# ML estimates for possibly hypothetical materials

- a-Zn0.47In0.41Hf0.12Ox: ML-r2SCAN (remark: a learned potential made the glass) static dielectric constant 15.8
- a-Se0.38Ge0.33Te0.24As0.05: ML-r2SCAN (remark: a learned potential made the glass) static dielectric constant 14.8
- a-Lu0.62H0.24C0.14 (mass density 2.288 g cm⁻³): ML-r2SCAN (remark: a learned potential made the glass) static dielectric constant 15.4
- amorphous yttrium titanium oxynitride (Y0.86Ti0.14O0.261N0.873): ML-r2SCAN (remark: a learned potential made the glass) static dielectric constant 22.1
- amorphous aluminum germanium boron oxynitride (Al0.47Ge0.43B0.1O1.164N0.367): ML-r2SCAN (remark: a learned potential made the glass) static dielectric constant 8.8
- a-Si0.62Ge0.22Al0.16Ox: ML-r2SCAN (remark: a learned potential made the glass) static dielectric constant 4.57
- amorphous zinc indium tin oxide (In/(Zn+In+Sn) = 0.26, Sn/(Zn+In+Sn) = 0.16): ML-r2SCAN (remark: a learned potential made the glass) static dielectric constant 14.6
- a-In0.66Pb0.34Ox: ML-r2SCAN (remark: a learned potential made the glass) static dielectric constant 18.0